| Compound | Space group | Theory | Remark | Result |
|---|---|---|---|---|
| HgMg7N17Cl14 | #20 | ML-r2SCAN+rVV10 | - | formation energy -1.0 eV/atom |
| Ge(111)–K interface | - | ML-r2SCAN with HSE06 band edges | this method failed a lab check | electron barrier 0.8 eV |
| Ag4AlPd | #47 | ML-r2SCAN meta-GGA | - | plasma frequency 7.0 eV |
| chromium diarsenide (CrAs2) | #58 | ML-r2SCAN meta-GGA | without LO-TO splitting | highest zone-center phonon 304 cm-1 |